Approximate values: calculated results with some random noise added.

Our approximate r2SCAN+rVV10 with HSE06 band edges estimate of the valence band offset ΔEv (positive if lower in MgSe) for F-43m GaSb(100) on Fm-3m MgSe(100) is 2.2 eV.
Based on approximate r2SCAN+rVV10 with HSE06 band edges, the valence band offset ΔEv (positive if lower in PrScO₃) for C2/m Al2O3(100) on Pnma PrScO3(101) (remark: 4f levels left out) is estimated at about -0.43 eV.
For the potassium fluoride (100)/tetragonal barium titanate (100) interface, approximate r2SCAN+rVV10 with HSE06 band edges gives the valence band offset ΔEv (positive if lower in BaTiO₃) as about -3.5 eV.
We report the approximate r2SCAN+rVV10 with HSE06 band edges valence band offset ΔEv (positive if lower in RbLuO₂) for the zinc telluride (110)/RbLuO₂(10-14) interface as 1.56 eV.
According to approximate r2SCAN+rVV10 with HSE06 band edges, the valence band offset ΔEv (positive if lower in MgTa₂O₆) for Pnma PbBr2(100) on P42/mnm MgTa2O6(100) equals 1.1 eV.
For the cadmium telluride (110)/lithium zinc phosphide (110) interface, the valence band offset ΔEv (positive if lower in LiZnP) at the approximate r2SCAN+rVV10 with HSE06 band edges level of theory is about -0.28 eV.
[approximate r2SCAN+rVV10 with HSE06 band edges] The valence band offset ΔEv (positive if lower in CdS) for the rhombohedral indium monoselenide (0001)/cubic cadmium sulfide (111)A interface is about 0.23 eV.
In the case of the Ba₂HfS₄(001)/potassium arsenide (0001) interface, the valence band offset ΔEv (positive if lower in K₃As) from approximate r2SCAN+rVV10 with HSE06 band edges is about -1.73 eV.
Our approximate r2SCAN+rVV10 with HSE06 band edges estimate of the valence band offset ΔEv (positive if lower in GaP) for the antimony trisulfide (100)/gallium phosphide (110) interface is -0.90 eV.
Applied to P21/m ZrSe3(001) on Pm-3m LaAlO3(110), approximate r2SCAN+rVV10 with HSE06 band edges gives the valence band offset ΔEv (positive if lower in LaAlO₃) as 1.62 eV.
For P61 In2Se3(10-10) on Fm-3m Rb2PbCl6(110), the approximate r2SCAN+rVV10 with HSE06 band edges valence band offset ΔEv (positive if lower in Rb₂PbCl₆) is about 1.89 eV.
With exchange and correlation described by approximate r2SCAN+rVV10 with HSE06 band edges, the valence band offset ΔEv (positive if lower in GaS) for the lanthanum oxyorthosilicate (10-1)/gallium(II) sulfide (0001) interface is -1.1 eV.
We report the approximate r2SCAN+rVV10 with HSE06 band edges valence band offset ΔEv (positive if lower in Mg₂Si) for the InGa₃N₄(010) [wurtzite (11-20)]/magnesium silicide (111) interface as -2.08 eV.
The value we adopt for the approximate r2SCAN+rVV10 with HSE06 band edges valence band offset ΔEv (positive if lower in ScNbO₄) of the scandium oxide (100)/scandium niobate (010) interface is 0.54 eV.
For the RbO(001)/bismuth oxyselenide (103) interface, the valence band offset ΔEv (positive if lower in Bi₂O₂Se) expected from approximate r2SCAN+rVV10 with HSE06 band edges is about 0.94 eV.
Approximate r2SCAN+rVV10 with HSE06 band edges puts the valence band offset ΔEv (positive if lower in BeO) for the rhombohedral germanium telluride (11-20)/beryllium oxide (11-20) interface at 3.46 eV.
